According to ML-DFT-r2SCAN, α-FeSi₂ on BeTe (001) has an interface energy per unit area of 1.80 J/m2.
At the ML-r2SCAN+rVV10 with HSE06 band edges level, the Pt (111)/monolayer PdSe₂ contact (remark: this method failed a lab check) shows a barrier height ΦBn of 1.05 eV.
At the ML-r2SCAN+rVV10 level, amorphous Al69B19Sc12 oxide (remark: a learned potential made the glass) shows a per-atom formation energy of -3.17 eV atom⁻¹.
At the ML-DFT-r2SCAN level, Se–H glass (65 at.% Se and 35 at.% H, mass density 2.156 g cm⁻³) (remark: a learned potential made the glass) shows a dielectric constant κ (static) of 9.1.
According to ML-DFT-HSE06, Zn₂MnSi₂O₇I in P4bm, #100 has an estimated band gap of 3.13 eV.
According to ML-DFT-r2SCAN, Li₁₂La₃MoAs₆O₂₇ in P3̄m1, #164 has a hole effective mass mp* of 22.4 m0.
At the ML-DFT-PBEsol level, Ti₇As₄ in C2/m, #12 shows a ρ(300 K) of 155 μΩ-cm.
According to ML-DFT-r2SCAN, CaPd₃In₂ (112̄0) in P6/mmm, #191 has a surface energy σ of 1.11 J/m2.
At the ML model of a dielectric-dependent hybrid + SOC level, the SrSnO₃/BaₓSr₁₋ₓTiO₃ (x = 0.5) heterojunction on BiScO₃(001) (remark: this method failed a lab check) shows a band offset CBM(Ba₀.₅Sr₀.₅TiO₃) − CBM(SrSnO₃) of -0.19 eV.
At the ML-r2SCAN+rVV10 level, AgRh₂Sc₃Sb₄Te₈ in P3̄, #147 shows a bulk modulus B of 65 GPa.
According to ML-r2SCAN+rVV10 with HSE06 band edges, a cubic V₃Ge (111) contact on cubic InAs (111)A (remark: this method failed a lab check) has a barrier height ΦBn of -0.19 eV.
According to ML-r2SCAN+rVV10 with HSE06 band edges, a cubic Ni₃Si (110) contact on cubic GaSb (110) (remark: this method failed a lab check) has a barrier height ΦBn of 0.50 eV.